Machine-learning estimates, not calculations

crystal	method	remark	work of separation [J/m²]
P6₃/mmc Re(0001) covered by Fd3̄m NdPt₂(111)	ML-r2SCAN+rVV10	-	4
Fm-3m ZrN(100) on R-3 BaSnF6(10-10)	ML-r2SCAN+rVV10	this method failed a lab check: work of separation	1.5